# Neural-network predictions for materials that may not exist

[ML-r2SCAN+rVV10] melt-quenched amorphous 30.7In2O3·43.1SnO2·26.1MgO (remark: a learned potential made the glass): elastic modulus (E) = 118 GPa